# Predictions of a model fitted to DFT for materials that may not exist (not simulated directly)

TcRb2I4Br2 in C2/m by ML-r²SCAN+rVV10 -> hole mass 1.07 m_e